Neural-network predictions.

[ML-DFT-r2SCAN] orthorhombic YRuTi (Imma): interband ε2 (2 eV) = 25.2
[ML-DFT-r2SCAN] Zr3Cu3C (Fd-3m): interband ε2 (2 eV) = 18.3
[ML-DFT-r2SCAN] tetragonal LaZnNi3 (I4mm): interband ε2 (2 eV) = 21.4
[ML-DFT-r2SCAN] orthorhombic RuMoAl2 (Cmme): interband ε2 (2 eV) = 18.4
[ML-DFT-r2SCAN] tetragonal Hf3VRh12 (P4/mmm): interband ε2 (2 eV) = 32.8
[ML-DFT-r2SCAN] ScNbGaC (P-6m2): interband ε2 (2 eV) = 19.2
[ML-DFT-r2SCAN] Ca2GeZn9 (P-1): interband ε2 (2 eV) = 25.0
[ML-DFT-r2SCAN] trigonal V3O (P-31m): interband ε2 (2 eV) = 30.5